# Neural-network predictions for real and hypothetical materials (not first-principles results)

Within ML-HSE06 + spin-orbit coupling, the junction between In0.5625Al0.4375As0.875Sb0.125 and In0.8125Ga0.1875As0.25P0.75, pseudomorphic on InP(001) (remark: this method failed a lab check) is found to have a CBM of the second layer relative to the first layer of -0.2 eV.
GaAs/In0.1875Al0.8125As on Ge(110) was studied in ML-HSE06 + spin-orbit coupling (remark: this method failed a lab check), where its CBM of the second layer relative to the first layer equals 0.1 eV.
Within ML-HSE06 + spin-orbit coupling, the junction between Cd0.125Zn0.875Se and Hg0.3125Zn0.5625Mg0.125S0.3125Se0.6875, pseudomorphic on Zn0.875Cd0.125Se(001) (remark: this method failed a lab check) is found to have a CBM of the second layer relative to the first layer of -0.6 eV.
Within ML-HSE06 + spin-orbit coupling, the junction between GaP0.125As0.875 and Ga0.25Al0.75P, pseudomorphic on GaAs(001) (remark: this method failed a lab check) is found to have a CBM of the second layer relative to the first layer of -0.3 eV.